Compound  Space group  Method  Remark  Result
orthorhombic titanium manganese carbide TiMn2C2  No. 70  ML-r2SCAN  -  longitudinal wave speed cL 7.80 km s⁻¹
cubic Au2CuCa intermetallic  No. 225  ML-r2SCAN  -  solar absorptance of an opaque sample 25.0 %
YNi/AlGaN2(000-1) stack  -  ML-r2SCAN with HSE06 band edges  this method failed a lab check  p-type Schottky barrier 2.66 eV
O12H16N6Hf  Fddd  ML-r2SCAN + SOC  -  conduction-band spin-splitting coefficient α 0.0000 eV Å